## In$_3$Sc$_5$Zr (space group P6$_3$/mcm, no. 193)
ML-HSE06 results
estimated electronic band gap: 0.00 eV